Estimated by a model fitted to DFT

Task: estimate the ML-r2SCAN+rVV10 result for P4132 Mo3Al2C(100) on Pm-3m ZrIr3(111).
Answer: work of separation 4.7 J/m²